Estimates, from a fitted model

# ML-estimated volume per atom [Å³ per atom]; ML-estimated highest phonon frequency [cm⁻¹]
NaH2SeC3Br2O4: 16.2, 2854
Ba2SmBi2ClO6: 19.9, 632
SrAuO3F·2H2O: 11.2, 2533
Cu8Co2AsO6F7: 11.9, 743
Y4NbCu: 26, 183
Cu3SiS4 (Pmn21, no. 31): 17.5, 513
Cu5Se2Cl6: 22, 272
Na4Ti9V6O39: 12.9, 983
Rb2AgSbBr6: 35, 185
PbTi0.99V0.01O3: 12.9, 751
CsSmSiSe4: 31, 422
Nb3S10Br3 (P21/m, no. 11): 23, 504
Cr4C3: 8.8, 698
Cl3PSr3 (Pm-3m, no. 221): 30, 227
Na2P4PbO12: 13.1, 1191
YAl7Co2Cu: 15.4, 393
Y6Al7CdFe2Ge4: 19.5, 342
BaSr3MgP5: 27, 401
Na3Er2C4O12F: 11.7, 1594
KSi2Sb3: 31, 399
C11H8IPO3: 12.3, 3336
Ba8H2Os3Se2O8: 20, 1258
Eu3GeH2: 23, 558
Al2(AsO4)(OH)3: 9.5, 2595
Cr2H4O9Zn: 10.9, 2210
Sr4Al6ZnBi2O17: 14.5, 901
SrGa2Cl2: 25, 273
Er2LaO4Cl: 16.7, 615
LiHfH4N3: 9.1, 2857
Tb13Te5H18ClO38: 12.1, 2098
CsC5O3N3S5Cl: 19.7, 2258
KCuP3O9: 13.5, 1305